crystal; theory; remark; n-type Schottky barrier height [eV]
cubic Au(111)/orthorhombic Ag2BaSnSe4(001) interface; ML-r2SCAN+rVV10 with HSE06 band edges; this method failed a lab check; 0.73
tetragonal TaO2(110)/cubic CdO(100) interface; ML-r2SCAN+rVV10 with HSE06 band edges; this method failed a lab check; -1.04
orthorhombic Ni2Si(001)/hexagonal Al5C3N(0001) interface; ML-r2SCAN+rVV10 with HSE06 band edges; this method failed a lab check; 0.86
tetragonal Co2B(110)/orthorhombic BaCu2Se2(100) interface; ML-r2SCAN+rVV10 with HSE06 band edges; this method failed a lab check; 0.97
Fm-3m Ag(111) on I23 Bi12SiO20(100); ML-r2SCAN+rVV10 with HSE06 band edges; this method failed a lab check; 0.90
cubic ThRh3(100)/tetragonal MgAs4(100) interface; ML-r2SCAN+rVV10 with HSE06 band edges; this method failed a lab check; 0.86
trigonal Ta2C(0001)/trigonal BaMg2P2(0001) interface; ML-r2SCAN+rVV10 with HSE06 band edges; this method failed a lab check; 0.00
cubic ZrRu(100)/rhombohedral NaHoS2(10-14) interface; ML-r2SCAN+rVV10 with HSE06 band edges; "this method failed a lab check; 4f levels left out"; 0.59
P6/mmm LaZn5(0001) on R-3c InF3(01-12), fit 2; ML-r2SCAN+rVV10 with HSE06 band edges; this method failed a lab check; 0.22
Fm-3m Co2MnAl(100) on Fm-3m SrS(100); ML-r2SCAN+rVV10 with HSE06 band edges; this method failed a lab check; 0.59
cubic LaSn3(110)/tetragonal K2HgO2(101) interface, lattice match 4; ML-r2SCAN+rVV10 with HSE06 band edges; this method failed a lab check; 0.26
hexagonal Sc5Si3(10-10)/cubic ZnTe(111)B interface, lattice match 2; ML-r2SCAN+rVV10 with HSE06 band edges; this method failed a lab check; 1.01